Estimated by a model fitted to DFT

estimated HSE predicts that La$_\text{Ga}$-Si$_\text{O}$ in monoclinic gallia (remark: shallow levels aren't counted) has an acceptor level (0/-1) above E$_v$ of 3.62 eV.